Nd2MgTi4PdAu5 (Cm)
functional: ML-r²SCAN
plasma energy ħω_p: 1.9 eV

Nb2Mo2C3 (C2/m)
functional: ML-r²SCAN
plasma energy ħω_p: 4.1 eV

monoclinic Eu$_{3}$Sn$_{2}$Bi$_{4}$ (C2/c, no. 15)
functional: ML-r²SCAN+rVV10
plasma energy ħω_p: 1.4 eV

Mn2Al3 (P-1)
functional: ML-r²SCAN
plasma energy ħω_p: 2.3 eV